Q: What does ML-HSE06 + SOC give for In0.6875Ga0.3125As/Al0.875Ga0.125As0.875Sb0.125 on In0.25Al0.75P(001) (remark: this method failed a lab check)?
A: The valence band offset of In₀.₆₈₇₅Ga₀.₃₁₂₅As with respect to Al₀.₈₇₅Ga₀.₁₂₅As₀.₈₇₅Sb₀.₁₂₅ is 0.47 eV.